triclinic CuVSeO6 (space group No. 2), (0 1 -1) slab by ML-r2SCAN+U+rVV10 -> valence band maximum below the vacuum level 7.06 eV
Ga2IrO5 (space group Pnma), (010) surface by ML-r2SCAN -> valence band maximum below the vacuum level 6.02 eV
orthorhombic TbTiVN4 (space group No. 62), (1 0 3) slab by ML-r2SCAN (remark: 4f levels left out) -> valence band maximum below the vacuum level 4.90 eV
InGa3Sb3As (space group Pmn21), (120) surface by ML-r2SCAN -> valence band maximum below the vacuum level 4.76 eV
rhombohedral K2TlGdF6 (space group No. 148), (10-11) slab by ML-r2SCAN -> valence band maximum below the vacuum level 5.66 eV
hexagonal Mg3LaN3 (space group No. 194), (10-10) slab by ML-r2SCAN+rVV10 -> valence band maximum below the vacuum level 3.16 eV
orthorhombic Ca2Ta(AsO4)3 (space group No. 70), (0 1 0) slab by ML-r2SCAN -> valence band maximum below the vacuum level 7.46 eV
Ga8MoN10 (space group C2/m), (151) surface by ML-r2SCAN -> valence band maximum below the vacuum level 5.07 eV
monoclinic KZn2AuO4 (space group No. 12), (1 0 0) slab by ML-r2SCAN -> valence band maximum below the vacuum level 3.02 eV
monoclinic ZrSb2O7 (space group No. 15), (1 1 0) slab by ML-r2SCAN -> valence band maximum below the vacuum level 7.71 eV
orthorhombic SPdO2 (space group No. 53), (1 1 1) slab by ML-r2SCAN -> valence band maximum below the vacuum level 5.97 eV
orthorhombic CaInSiO4 (space group No. 62), (0 1 0) slab by ML-r2SCAN -> valence band maximum below the vacuum level 4.70 eV